Rough figures, taken from calculations and perturbed at random

monoclinic ZrO2 (space group P21/c), Si on Zr's site next to interstitial F by approximate HSE06 (remark: Si_Zr–F_i(+1) can rearrange into a lower defect; Si_Zr–F_i can rearrange into a lower defect; the host may rearrange around Si_Zr–F_i(+1); the host may rearrange around Si_Zr–F_i(+2)) → (1+/2+) thermodynamic transition level above the valence band edge 0.63 eV
zinc-blende GaP (space group No. 216), V_Ga by approximate HSE06 (remark: v_Ga can rearrange into a lower defect) → (2-/1-) thermodynamic transition level above the valence band edge 0.68 eV
wurtzite GaN (space group No. 186), Be_Ga by approximate HSE06 → (1-/0) thermodynamic transition level above the valence band edge 0.86 eV
sapphire (Al₂O₃), (N_O + V_Al) complex by approximate HSE06 (remark: N_O–v_Al(+2) can rearrange into a lower defect; N_O–v_Al can rearrange into a lower defect) → (2+/4+) thermodynamic transition level above the valence band edge 1 eV
HfZrO4 (space group Pc), Al on Zr's site next to Al on Zr's site, an ordered alloy by approximate HSE06 (remark: the host may rearrange around Al_Zr–Al_Zr(0)) → (2-/0) thermodynamic transition level above the valence band edge 1.75 eV
monoclinic HfO₂ (space group No. 14), (Sn_Hf + Oᵢ) complex by approximate HSE06 → (2-/0) thermodynamic transition level above the valence band edge 2.95 eV
tungstenite (WS₂) (space group No. 194), (Re_W + V_W) complex by approximate HSE06 → (2-/1-) thermodynamic transition level above the valence band edge 0.85 eV
zinc-blende CdTe, (Cl_Te + V_Te) complex by approximate HSE06 (remark: the host may rearrange around Cl_Te–v_Te(+1)) → (1+/3+) thermodynamic transition level above the valence band edge 0.96 eV
alpha-quartz SiO2 (space group P3221), B on Si's site next to Mg on Si's site by approximate HSE06 (remark: the host may rearrange around B_Si–Mg_Si(+2)) → (0/2+) thermodynamic transition level above the valence band edge -0.15 eV
periclase (MgO), (Ga_Mg + Sc_Mg) complex by approximate HSE06 → (1-/0) thermodynamic transition level above the valence band edge 6.23 eV
hafnon (HfSiO₄), (N_O + P_Si) complex by approximate HSE06 (remark: N_O–P_Si(+6) may not be converged; N_O–P_Si(+5) may not be converged; the host may rearrange around N_O–P_Si(+6)) → (5+/6+) thermodynamic transition level above the valence band edge 0.17 eV
InGaZnO4 (space group P2/m), Mg on Zn's site next to N on O's site, an ordered alloy by approximate HSE06 → (1-/0) thermodynamic transition level above the valence band edge 2.22 eV
zinc-blende InP (space group No. 216), (S_P + V_In) complex by approximate HSE06 (remark: S_P–v_In can rearrange into a lower defect) → (1-/0) thermodynamic transition level above the valence band edge 0.93 eV
beta-Ga₂O₃ (space group No. 12), (C_O + Hᵢ) complex by approximate HSE06 → (1+/3+) thermodynamic transition level above the valence band edge 2.12 eV
zinc-blende GaSb (space group No. 216), (Be_Ga + V_Ga) complex by approximate HSE06 (remark: Be_Ga–v_Ga(-1) may not be converged) → (2-/1-) thermodynamic transition level above the valence band edge 0.29 eV
cubic GaAs, (Ga_As + Sn_Ga) complex by approximate HSE06 (remark: Ga_As–Sn_Ga(+1) can rearrange into a lower defect; Ga_As–Sn_Ga(0) can rearrange into a lower defect) → (0/1+) thermodynamic transition level above the valence band edge 0.09 eV
Si2N2O (space group Cmc21), C on N's site next to a vacancy of O by approximate HSE06 → (2-/1-) thermodynamic transition level above the valence band edge 6.03 eV
2H-MoS₂, (C_S + O_S) complex by approximate HSE06 (remark: C_S–O_S(0) has its parts in two layers; C_S–O_S(-1) has its parts in two layers) → (1-/0) thermodynamic transition level above the valence band edge 1.23 eV
rutile TiO₂ (space group No. 136), (Ga_Ti + Mg_Ti) complex by approximate HSE06 (remark: sensitive to the host's soft mode; the host may rearrange around Ga_Ti–Mg_Ti(+2); Ga_Ti–Mg_Ti(0) may not be converged) → (0/2+) thermodynamic transition level above the valence band edge 0.2 eV
4H-SiC, (V_C + Hᵢ) complex by approximate HSE06 → (0/1+) thermodynamic transition level above the valence band edge 2.11 eV
zinc-blende Si₀.₅Ge₀.₅, (V_Si + Fᵢ) complex, an ordered alloy by approximate HSE06 (remark: v_Si–F_i(+1) can rearrange into a lower defect; v_Si–F_i(0) can rearrange into a lower defect) → (0/1+) thermodynamic transition level above the valence band edge 0.3 eV
zinc-blende ZnS (space group F-43m), vacancy of S next to interstitial H by approximate HSE06 → (1+/3+) thermodynamic transition level above the valence band edge -0.02 eV
c-BAs, (C_As + V_B) complex by approximate HSE06 → (2-/1-) thermodynamic transition level above the valence band edge 1.48 eV
α-SnO (space group P4/nmm), Na on Sn's site next to interstitial H by approximate HSE06 (remark: at or just beyond a band edge in HSE06) → (2-/0) thermodynamic transition level above the valence band edge 0.69 eV